tetragonal Th₂CdP₂O₂ (P4̄m2); ML-DFT-r2SCAN; K0: 106 GPa
cubic Zr₅Sb₂POs₇ (F4̄3m); ML-DFT-r2SCAN; K0: 223 GPa
tetragonal La₅Tm₁₅Ga₈O₈ (I4/m); ML-DFT-PBEsol; K0: 89 GPa
tetragonal MgGeAl₂ (I4/mmm); ML-DFT-PBEsol; K0: 69 GPa
orthorhombic LuB₃ (Amm2); ML-DFT-r2SCAN; K0: 172 GPa
monoclinic CsBaCaDyO₄ (P2₁/c); ML-DFT-r2SCAN; K0: 80 GPa
MnZn4Fe3B4Pd6Rh18 (F-43m); ML-DFT-r2SCAN; K0: 221 GPa
cubic LaZr₆Ta₂O₅ (Fd3̄m); ML-DFT-PBEsol; K0: 182 GPa
cubic Ca₄Pt₇As₆ (Im3̄m); ML-DFT-r2SCAN; K0: 119 GPa
monoclinic FeIn₂O₃F₃ (P2₁); ML-r2SCAN+rVV10; K0: 153 GPa
tetragonal Al₁₀In₆Cu₃Ge₅ (P4/mmm); ML-DFT-r2SCAN; K0: 70 GPa
monoclinic BaAgC (C2/c); ML-DFT-PBEsol; K0: 42.7 GPa
rhombohedral Ca₂IrGa (R3m); ML-DFT-r2SCAN; K0: 35.4 GPa
triclinic Sr₂VO₃(PO₄) (P1̄); ML-DFT-r2SCAN; K0: 71 GPa
orthorhombic K₃BaAl₆Zn₃F₃₀ (C222₁); ML-DFT-r2SCAN; K0: 55 GPa
cubic Sm₃Co₄Ag₂ (Fm3̄m); ML-DFT-r2SCAN; K0: 85 GPa
cubic Zr₂₄Be₄Zn₃C₂₇ (Pm3̄n); ML-DFT-r2SCAN; K0: 216 GPa
rhombohedral ordered Y₂Sn₀.₇₅Ge₀.₂₅Se (R3̄); ML-r2SCAN+rVV10; K0: 67 GPa
tetragonal La₃Fe₃Mo₃Pt₄Rh₅ (P4/mmm); ML-DFT-r2SCAN; K0: 165 GPa
orthorhombic Nd₃HfBiO₈ (Imm2); ML-DFT-r2SCAN; K0: 118 GPa
tetragonal Zr₄N₅ (I4/m); ML-DFT-r2SCAN; K0: 217 GPa
cubic Mn₄AlSi₃N₈ (Pm3̄m); ML-DFT-r2SCAN; K0: 240 GPa
Zn2Cu9Ni12Pd4 (P42mc); ML-DFT-r2SCAN; K0: 185 GPa
trigonal La₂MnIrN₄ (P3₁21); ML-DFT-r2SCAN; K0: 147 GPa
trigonal Ag₂SiS₃ (P3̄m1); ML-r2SCAN+rVV10; K0: 77 GPa
SrLa2SiO6 (R-3); ML-DFT-r2SCAN; K0: 142 GPa
Li2CaZr4Ir2Pd6 (P-3m1); ML-DFT-r2SCAN; K0: 121 GPa
Mg3Ir4Si (I4/mmm); ML-DFT-r2SCAN; K0: 196 GPa
tetragonal CaNb₂Al₆ (P4/mmm); ML-DFT-r2SCAN; K0: 98 GPa
monoclinic Ag₂Cu₂TeO₆ (C2/m); ML-DFT-r2SCAN; K0: 72 GPa
hexagonal La₂Pt (P6̄2m); ML-DFT-r2SCAN; K0: 57 GPa
rhombohedral Ti₅Sn₂C₃ (R3̄m); ML-DFT-r2SCAN; K0: 160 GPa